Surrogate-model predictions

| crystal | method | work of separation (WoS) [J m⁻²] |
|---|---|---|
| film of BiVO4(010) [Pbcn] on LaBO3(101) [Pnma] | estimated r2SCAN+rVV10 | 0.96 |
| P63/mmc MnSb(10-10) on Pm-3m ErMg(100) | estimated r2SCAN+rVV10 | 2.33 |